- interface of LaAlO3 with AgSbO3 (substrate: NdGaO3(001)): an ML model of a dielectric-dependent hybrid+SOC (remark: this method failed a lab check) electron barrier from the first layer into the second -3.8 eV
- amorphous Hf-Nb-Si-O (cation ratio Hf:Nb:Si = 63:22:15): ML-r2SCAN with HSE06's shift (remark: a learned potential made the glass; this method failed a lab check) predicted Tauc gap 4.5 eV
- amorphous silicon-sulfur (48 at.% Si and 52 at.% S): ML-DFT-HSE06 (remark: a learned potential made the glass) predicted gap without tail states 2.9 eV
- Y2Sc2Al6CuSn [P3m1], Al migration by the interstitial mechanism, path: the easiest: ML-r2SCAN on a learned potential's paths migration barrier 0.7 eV
- Gd2MnBr [P63/mmc]: ML-DFT-r2SCAN formation energy -0.7 eV/atom
- P15H7NO3 [C2/m]: ML-r2SCAN+rVV10 hole mass 2.1 m_e
- Sr4HoAl15 [R-3m]: ML-DFT-PBEsol bulk modulus 59 GPa
- YSc3MoO9 [P-1], neutral O vacancy, O-rich conditions: ML-DFT-r2SCAN formation energy 4.3 eV